Machine-learning estimates, not calculations

Compound  Space group  Case  Theory  Result
wurtzite AlN  -  substitutional Te on the N sublattice next to Ti on the Al site  surrogate HSE06  binding energy, neutral complex from neutral partners 1.97 eV
zinc-blende CdTe  -  substitutional Be on the Cd sublattice next to Zn in place of one Cd atom  ML-predicted HSE06  binding energy (positive if they attract) (Be_Cd(0) + Zn_Cd(0) → Be_Cd–Zn_Cd(0)) 0.04 eV
4H-SiC  P63mc  nearest-neighbor pair of zirconium substituting for silicon and substitutional arsenic on the carbon sublattice  ML-estimated HSE06  binding energy (positive if they attract) (Fermi level at the valence band's top) 0.16 eV
α-quartz SiO2  -  complex of a Fe_Si substitution and a V_Si vacancy  ML-estimated HSE06  pair binding energy (Fe_Si(-1) + v_Si(-4) → Fe_Si–v_Si(-5)) -1.58 eV